Values estimated by a neural network for possibly hypothetical materials

When Mo3InLiK2O12 (space group C2/c, no. 15) is calculated with ML-hybrid DFT (HSE06), the optical permittivity ε_opt is 2.95.
When CdCa3Se4 (space group I4/mmm, no. 139) is calculated with ML-DFT (r2SCAN), the r2SCAN high-frequency relative permittivity is 6.12.
When MoBe3N4 (space group Pmn21, no. 31) is calculated with ML-DFT (r2SCAN), the optical permittivity ε_opt is 6.31.
We ran ML-DFT (r2SCAN) on Ti3MnO7 (space group P-1, no. 2) and found that its optical permittivity ε_opt is 6.24.
We ran ML-hybrid DFT (HSE06) on BaNbO2N (space group Pmn21) and found that its optical permittivity ε_opt is 5.77.
We ran ML-r2SCAN0 on MgTeO4 (space group Pnc2) and found that its optical permittivity ε_opt is 3.36.
When HfMgSi2O7 (space group Imma, no. 74) is calculated with ML-DFT (r2SCAN), the optical permittivity ε_opt is 3.42.
When Zr3Sr2O8 (space group C2/m, no. 12) is calculated with ML-PBE0, the optical permittivity ε_opt is 3.42.